Output of a DFT surrogate (not calculations)

We ran ML-r2SCAN+U on Ca2 Cr1 O6 Te1 (I4/mmm) (at T = 300 K) and found that its lattice thermal conductivity (c) is 3.8 W/(m K). We ran ML-r2SCAN+rVV10 on ordered TlTe₀.₅S₁.₅ (Pnma) (at T = 300 K) and found that its lattice thermal conductivity (c) is 0.53 W/(m K). When Cu2 In2 S5 Zn1 (Cm) (at T = 300 K) is calculated with ML-r2SCAN, the lattice thermal conductivity (c) is 7.7 W/(m K). We ran ML-r2SCAN+U on Rb2V5O5F9 (I4/m) (at 300 K) and found that its lattice thermal conductivity (c) is 3.22 W/(m K). We ran ML-r2SCAN on Bi1 Cd1 Cl1 Se2 (Pnma) (at T = 300 K) and found that its lattice thermal conductivity (c) is 0.68 W/(m K). We ran ML-r2SCAN on MgGaO(BO3) (Ccc2) (at 300 K) and found that its lattice thermal conductivity (c) is 6.8 W/(m K). We ran ML-r2SCAN on Au1 Cl4 O12 Rb1 (C2) (at T = 300 K) and found that its lattice thermal conductivity (c) is 0.65 W/(m K). When As1 Gd1 O1 Zn1 (R3̄m) (at T = 300 K) is calculated with ML-r2SCAN, the lattice thermal conductivity (c) is 4.3 W/(m K).